Estimates, from a fitted model

For each compound: ML-estimated band gap [electronvolts]; ML-estimated shear modulus [gigapascals]; ML-estimated energy of formation [eV/atom]; ML-estimated volume per atom [Å³]
P6₃mc Li₀.₁Zn₀.₉Ge₁.₂₆Ga₀.₇₄N₃ 3.14 99 -0.47 11.57
Cu2ZnAsSe4 1.23 26.0 -0.36 22.0
CsCeAgS3 1.85 14.7 -1.55 28.1
P2₁2₁2₁ RbNdGeSe₄ 2.29 12.4 -1.32 30.1
Y0.4Sc0.6CrO3 2.88 108 -3.17 10.46
MgMnBi₂O₆ 1.78 63 -1.81 12.15
Sb1.985Rh0.015S3 1.67 16.2 -0.28 24.3
Gd₂Ti₂S₂O₄.₈₅F₀.₁₅ 1.84 62 -3.17 15.06
BaTi(AsO₄)₂ 3.32 38.4 -2.32 14.55
CsCaI3 5.16 6.7 -1.87 44.7
Sr3Eu2B4O12 3.50 47.2 -3.20 12.42
Ho2S4Zn 2.83 29.7 -1.96 23.5
Cd₂In₂Se₅ 1.75 15.0 -0.64 27.6
Ca₀.₄₃Eu₁.₅₇CoO₄ 1.80 62 -2.75 12.32
BaZnP₂SO₆ 5.06 28.0 -2.51 14.94
Ba₃EuBi₆S₁₃ 1.14 21.4 -1.10 26.8
Li₂MgSn₃Te₈ 0.71 11.7 -0.54 31.6
KFe₂Sb₀.₂Bi₀.₈O₅ 1.85 44.9 -1.66 13.45
PbNb₂Si₂O₁₁ 3.25 51 -2.61 13.56
Na₀.₈₅K₀.₁₅In₃S₅ 2.31 23.4 -0.89 22.0
Pmn2₁ Rb₇NbSb₄ 1.09 6.4 -0.51 42.2
CaFeO₇P₂ 3.61 43.3 -2.67 11.74
RbSb₃Se₄S 1.42 11.3 -0.48 29.4
K2Y2Sb2S9 2.07 15.1 -1.24 25.9
KBTe₂ 1.96 7.9 -0.40 31.9
Zn₀.₂Mg₀.₈Ga₂O₄ 5.19 87 -2.47 10.25
BaCaGeSe₄ 2.42 16.3 -1.49 29.1
Ca₀.₇₅Mg₀.₂₅Cl₂ 7.36 11.4 -2.61 26.5
Cs₂TlTb₀.₅Sb₀.₅Cl₆ 3.06 8.1 -1.83 34.9
Na₃In(AsS₄)₂ 2.28 10.0 -0.69 24.4
Y3GaTe0.12S5.88 2.70 30.5 -2.00 22.7
Ca₂GeS₄ 2.96 20.4 -1.60 24.7